Machine-learning estimates, not calculations

We ran ML-estimated r2SCAN+rVV10 on I4/mcm Cr5B3(001) on Fm-3m NaCl(100) (remark: this method failed a lab check: work of separation) and found that its work of separation is 0.64 J/m².
We ran ML-estimated r2SCAN+rVV10 on C2/m TaAs2(20-1) on P63/mcm Sc5Ge3(0001) and found that its work of separation is 2.52 J/m².
We ran ML-estimated r2SCAN+rVV10 on YbIn(111) on Cs2GeF6(111) (remark: this method failed a lab check: work of separation) and found that its work of separation is 0.48 J/m².
We ran ML-estimated r2SCAN+rVV10 on Ir(111) on CaHBr(001) (remark: this method failed a lab check: work of separation) and found that its work of separation is 0.36 J/m².
When ErMg(111) on RhSi(110) is calculated with ML-estimated r2SCAN+rVV10, the work of separation is 3.31 J/m².
We ran ML-estimated r2SCAN+rVV10 on PdSi(111) on Ag(100) and found that its work of separation is 2 J/m².
We ran ML-estimated r2SCAN+rVV10 on C2/m Pt3Si(110) on P21/c MoO2(10-1) and found that its work of separation is 1.83 J/m².
When Cmce CoGe2(110) on Fm-3m MgO(100) is calculated with ML-estimated r2SCAN+rVV10 (remark: this method failed a lab check: work of separation), the work of separation is 0.81 J/m².